Predictions of a model fitted to DFT for known or invented materials (not simulated directly)

With ML-PBEsol, we obtain for Tm16Hg7Ir16Au(100) (Cmc21) a work function of 4.00 eV.

With ML-r2SCAN with HSE06's shift, we obtain for amorphous Al56Si44 oxide (remark: a learned potential made the glass; this method failed a lab check) a predicted Tauc gap of 6.18 eV.

Calculations on a neutral oxygen vacancy defect (VO) in Sr3Pd16O32 (P-1) (under oxygen-rich conditions) with ML-r2SCAN yield a formation energy of 1.11 eV.

Calculations on DyCu4As2 (P42/mnm) with ML-r2SCAN yield a phonon-limited resistivity at 300 K of 20.7 μΩ cm.

Calculations on Zr57Al43 metallic glass with ML-r2SCAN (remark: a learned potential made the glass) yield a formation energy of -0.27 eV/atom.

Calculations on Sr4Hf4O11 (Amm2) with ML-HSE06 yield a predicted band gap of 0.75 eV.

With ML-r2SCAN+rVV10, we obtain for amorphous Si43Sn30Al27 oxide (remark: a learned potential made the glass) a Young's modulus of 91 GPa.

With ML-HSE06, we obtain for ordered Ge0.5Sn0.5S2 (I222) a formation energy of -0.36 eV per atom.

Calculations on Lu7Ni2Te2(011) (Imm2) with ML-r2SCAN yield a work function of 3.25 eV.

Calculations on Au(111) in contact with TiSi-terminated Ti5Si3(0001) with ML-r2SCAN+rVV10 (remark: this method failed a lab check) yield a work of separation of 2.93 J/m².

Calculations on the interface of GaAs with InAs, (001) orientation, at the in-plane lattice constant of InP with ML-HSE06 with spin–orbit coupling (remark: this method failed a lab check) yield an electron barrier from the first layer into the second of -0.39 eV.

With ML-r2SCAN+rVV10, we obtain for amorphous 88.3TeO2–11.7P2O5 (mol%) (remark: a learned potential made the glass) a Young's modulus of 47.5 GPa.

With ML-r2SCAN+rVV10 with HSE06 band edges, we obtain for Pca21 HfO2(110) on P21/c La2Si2O7(001), fit 2 a valence offset (film less substrate) of 0.22 eV.

With ML-rev-vdW-DF2, we obtain for BiSeI (bismuth selenide iodide) (P3m1) a predicted band gap of 1.02 eV.

Calculations on a-Al2O3 covered by crystalline Zr3MnN4 with ML-r2SCAN (remark: a learned potential made the glass) yield a unrelaxed work of separation of 1.70 J/m².

Calculations on the interface of CaSnO3 with KTaxNb1−xO3 (x = 0.5), (001) orientation, at the in-plane lattice constant of Ba0.5Sr0.5TiO3 with an ML model of a dielectric-dependent hybrid with spin–orbit coupling (remark: this method failed a lab check) yield a hole barrier from the first layer into the second of -0.67 eV.